compound  space group  method  remark  result
V2H in contact with CdTe (110)  -  ML-r²SCAN with HSE06 band edges  this method failed a lab check  n-SBH -0.1 eV
BaPdInSn2  I4mm  ML-DFT (r2SCAN)  -  estimated electronic band gap 0.0 eV